crystal, functional, remark, ε(0)
a-Mg0.65Al0.27La0.08OxNy (N/(N+O) = 0.2), ML-DFT-r2SCAN, a learned potential made the glass, 11.7
a-Ge30Na13S42Se15, ML-DFT-r2SCAN, a learned potential made the glass, 9.2
amorphous Sn49Zn30Ti21 oxide, ML-DFT-r2SCAN, a learned potential made the glass, 16.7
amorphous P58Si42 oxide, ML-DFT-r2SCAN, a learned potential made the glass, 4.50
"a-B2O3-SiO2-Li2O-P2O5 (32.1 mol% B2O3, 9 mol% Li2O and 8.2 mol% P2O5, balance SiO2)", ML-DFT-r2SCAN, a learned potential made the glass, 4.21
amorphous Si51Sc49 oxide, ML-DFT-r2SCAN, a learned potential made the glass, 9.6
"a-Al2O3-P2O5 (27 mol% P2O5, balance Al2O3)", ML-DFT-r2SCAN, a learned potential made the glass, 6.50
a-Ag27B68S5, ML-DFT-r2SCAN, a learned potential made the glass, 16.7
"a-ZnO-SnO2-Ga2O3-In2O3 (37.2 mol% SnO2, 13.4 mol% Ga2O3 and 2.9 mol% In2O3, balance ZnO)", ML-DFT-r2SCAN, a learned potential made the glass, 13.9
"a-La2O3-Al2O3-HfO2 (28.3 mol% Al2O3 and 11.3 mol% HfO2, balance La2O3)", ML-DFT-r2SCAN, a learned potential made the glass, 20.8
amorphous In49Sn32Ge10W9 oxide, ML-DFT-r2SCAN, a learned potential made the glass, 15.1
a-Si47Ti53 (density 2.624 g/cm³), ML-DFT-r2SCAN, a learned potential made the glass, 17.6
a-Ga0.93Hf0.07O1.535, ML-DFT-r2SCAN, a learned potential made the glass, 11.8
"a-MgO-Ga2O3-ZrO2-HfO2 (19.7 mol% ZrO2, 15.6 mol% Ga2O3 and 8.1 mol% HfO2, balance MgO)", ML-DFT-r2SCAN, a learned potential made the glass, 14.0
amorphous Mo88B12 oxide, ML-DFT-r2SCAN, a learned potential made the glass, 12.4
amorphous Hf64B24Mg12 oxynitride with 23% N, ML-DFT-r2SCAN, a learned potential made the glass, 16.8
a-Ga9Ge12Te79, ML-DFT-r2SCAN, a learned potential made the glass, 28.5
"a-SnO2-In2O3-La2O3-P2O5 (25.7 mol% In2O3, 13.6 mol% La2O3 and 3.6 mol% P2O5, balance SnO2)", ML-DFT-r2SCAN, a learned potential made the glass, 16.4
"a-Ta2O5-HfO2-SiO2 (32.5 mol% Ta2O5 and 21.2 mol% SiO2, balance HfO2)", ML-DFT-r2SCAN, a learned potential made the glass, 14.6
a-La0.64Y0.26Al0.1O1.5, ML-DFT-r2SCAN, a learned potential made the glass, 23.0
a-Ge0.85Al0.15OxNy (N/(N+O) = 0.55), ML-DFT-r2SCAN, a learned potential made the glass, 10.1
a-Ge31P9S46Se14, ML-DFT-r2SCAN, a learned potential made the glass, 8.5
a-Hf0.81Pb0.13Ti0.06O1.87, ML-DFT-r2SCAN, a learned potential made the glass, 20.2
amorphous Hf59Ni28Sn13 oxide, ML-DFT-r2SCAN, a learned potential made the glass, 17.4
a-Ga19S10Te71, ML-DFT-r2SCAN, a learned potential made the glass, 27.9
amorphous Si64Cu36 oxide, ML-DFT-r2SCAN, a learned potential made the glass, 5.59
"a-GeO2-Al2O3-SiO2 (18.7 mol% SiO2 and 9.9 mol% Al2O3, balance GeO2)", ML-DFT-r2SCAN, a learned potential made the glass, 5.70
a-Mg0.54P0.46OxNy (N/(N+O) = 0.19), ML-DFT-r2SCAN, a learned potential made the glass, 7.8
a-Ag64Se36, ML-DFT-r2SCAN, a learned potential made the glass, 21.3
amorphous Ge34Sn24In22Al20 oxide, ML-DFT-r2SCAN, a learned potential made the glass, 11.5
a-Sn0.78W0.14Al0.08O2.1, ML-DFT-r2SCAN, a learned potential made the glass, 14.2
amorphous Y74Ta26 oxide, ML-DFT-r2SCAN, a learned potential made the glass, 19.6